Machine-learning estimates, not calculations

[ML-predicted HSE06] polar orthorhombic HfO2, interstitial Be next to interstitial Na: binding energy (positive if they attract) (Be_i(-2) + Na_i(-1) → Be_i–Na_i(-3)) = 0.46 eV
[surrogate HSE06] 4H-SiC in P63mc, complex of Be at an interstitial site and F occupying one C site at nearest-neighbour separation: binding energy (attraction positive) for F_C(+1) + Be_i(+2) → F_C–Be_i(+3) = 0.15 eV